Wherever a method is named below, the value is a machine-learned estimate of what it would give, not a calculation or measurement. Some random noise has been added.

Here the complex binding energy (energy cost of separating the pair) for neutral defects for the sulfur–aluminum complex (S_i–Al_Ge) in zinc blende SiGe (F-43m, atomically ordered alloy) is given by ML-predicted HSE06 hybrid DFT as 0.8 eV.
Checked the ML-predicted HSE06 hybrid DFT binding energy (energy released on pairing) for neutral pair from neutral constituents for S on Si's site next to interstitial Al in zinc-blende SiGe (F-43m, an ordered alloy) and got 2.32 eV.
Next is a single Te3InV defect in diamond cubic Si (#227), where ML-predicted HSE06 hybrid DFT puts the total neutral-cluster binding energy at 9.72 eV.
For a substitutional Mn atom paired with a substitutional Cr atom (Mn_{Si}–Cr_{Si}) in diamond cubic Si (Fd-3m, #227), the complex binding energy (isolated defects minus complex) for neutral pair from neutral constituents at the ML-predicted HSE06 hybrid DFT level of theory is 1.74 eV.
Applied to Ag on Ge's site next to interstitial S in zinc-blende SiGe (F-43m, an ordered alloy), ML-predicted HSE06 hybrid DFT gives the association energy (neutral pair from neutral constituents, isolated defects minus complex) as about 1.1 eV.
For the defect in diamond cubic Si made by adding an extra Pd atom between lattice sites to the vacancy-centred BV cluster, we find the ML-predicted HSE06 hybrid DFT neutral-interstitial binding energy to be 4.3 eV.
Note on substitutional Fe next to substitutional N in α-Ge: binding energy (positive if they attract) (between neutral defects) with ML-predicted HSE06 hybrid DFT is about 1.79 eV.
ML-predicted HSE06 hybrid DFT predicts the interstitial trapping energy for the N interstitial added to a single In4V defect in diamond cubic Si (Fd-3m) (remark: all defects neutral) to be 2.17 eV.
For the Ag–Zn complex (Ag_{i}–Zn_{i}) in zincblende Si0.5Ge0.5 (F-43m, chemically ordered alloy), the binding energy (positive if they attract) (between neutral defects) at the ML-predicted HSE06 hybrid DFT level of theory is 1.0 eV.
The ML-predicted HSE06 hybrid DFT functional places the neutral-interstitial binding energy for interstitial Ag bound to a vacancy whose nearest neighbours include three Mg in diamond cubic Si (Fd-3m) at about 3.56 eV.
For a vacancy decorated with four Si on adjacent substitutional sites in diamond-cubic germanium with an extra Ag atom between lattice sites attached (remark: all defects neutral), the ML-predicted HSE06 hybrid DFT stepwise interstitial binding energy is 3.7 eV.
System: the As$_\text{Ge}$–Au$_\text{i}$ complex in zinc-blende Si$_{0.5}$Ge$_{0.5}$ (F$\bar{4}$3m, #216, ordered alloy structure); functional: ML-predicted HSE06 hybrid DFT; binding energy E$_{b}$ (neutral defects, positive if bound): 0.8 eV.
Density functional theory with ML-predicted HSE06 hybrid DFT puts the interstitial-to-cluster binding energy for one Ni atom in an interstitial position bound to the S4V cluster in germanium (Ge) (remark: all defects neutral) at 1.32 eV.
With exchange and correlation described by ML-predicted HSE06 hybrid DFT, the E_bind (isolated defects minus complex) for neutral defects for a Fe–Hf defect pair (Fe_i–Hf_i) in zinc-blende SiGe (F-43m, No. 216, ordered alloy) is 1.3 eV.
[ML-predicted HSE06 hybrid DFT] The Eb for neutral pair from neutral constituents (energy cost of separating the pair) for the Nb–Pd complex (Nb_i–Pd_Ge) in zinc-blende Si0.5Ge0.5 (ordered alloy) is 2.1 eV.
